Machine-learning estimates, not calculations

Crystal; Symmetry; Case; Functional; Result
4H-SiC; -; Cl_Si-P_Si pair; surrogate HSE06; binding energy of the +3 complex -0.64 eV
Hf0.5Zr0.5O2 in hafnia's polar orthorhombic form, with Hf and Zr in alternate (001) planes; -; Sr on the Hf site paired with an extra, interstitial Cu atom; ML-HSE06; stabilization energy of the pair in Sr_Hf(-2) + Cu_i(+2) → Sr_Hf–Cu_i(0) 0.87 eV
diamond cubic Si; Fd-3m; Sb_Si-Fe_i pair; ML-predicted HSE06; binding energy, neutral complex from neutral partners 0 eV
wurtzite ZnO; -; nearest-neighbour configuration of the C_O substitutional defect and an interstitial Li atom; estimated HSE06; reaction energy gain for C_O(+2) + Li_i(+1) → C_O–Li_i(+3) -0.56 eV
monoclinic HfO2; P21/c; 1NN complex of one S atom in place of a host O atom with a single P atom replacing Hf; ML-estimated HSE06; binding energy (positive if they attract) (P_Hf(+1) + S_O(0) → P_Hf–S_O(+1)) 1.78 eV
wurtzite GaN; -; interstitial H next to interstitial K; ML-predicted HSE06; neutral complex dissociation energy 1.66 eV